Formula; Space group; Functional; Remark; Result
Sc2PdRh; #225; ML-DFT (r2SCAN); -; plasmonic quality −ε1/ε2 at 633 nm 0.64
Mn2RuGe; #216; ML-DFT (r2SCAN); -; interband ε2 (3 eV) 18.7
Ba3Th3In2Ge2Ir9; #71; ML-DFT (r2SCAN); -; Debye temperature 213 K
Eu3RuO7; #38; ML-r2SCAN shifted to the HSE06 gap; -; efficiency of an ideal solar cell 0.5 μm thick by direct absorption 14.5 %
amorphous SnGeTeSe (atomic ratio Sn:Ge:Te:Se = 3:16:39:42); -; ML-r2SCAN+rVV10; a learned potential made the glass; mean coordination 2.4
Ba2CuO2F2; I4/mmm; ML-PBEsol+U; -; refractive index 2.16
LaNbO4; #70; ML-DFT (r2SCAN); -; mean phonon frequency 339 cm-1
Zr13SiSnAu3C8; P3m1; ML-DFT (r2SCAN); -; longitudinal sound speed 5.81 km/s
AlGaCu3O6; #13; ML-r2SCAN+rVV10; -; widest phonon gap 0 cm-1
FeCo3P4; Pm; ML-DFT (r2SCAN); -; Debye temperature of the mean phonon frequency 553 K
Ba4Rh2Ga3; C2/m; ML-DFT (r2SCAN); -; universal anisotropy index 1.54
BiTlS3; R3c; ML-DFT (r2SCAN); -; refractive index 3.39